Rough figures, taken from calculations and perturbed at random

Within approximate HSE06, a nearest-neighbor pair of a La_Hf substitution and aluminum substituting for zirconium in HfZrO4 (space group Pc) (an ordered alloy) (remark: the host may rearrange around Al_Zr–La_Hf(+2); the host may rearrange around Al_Zr–La_Hf(+1)) is found to have a transition level above valence band (+2/+1) of 0.6 eV.